Surrogate-model predictions (not first-principles results)

C5H5NIBr in P-1 by ML-DFT-HSE06 => predicted band gap 3.08 eV
monoclinic K₃Ni₂PaO₆ in #12 by ML-DFT-HSE06 => predicted band gap 4.68 eV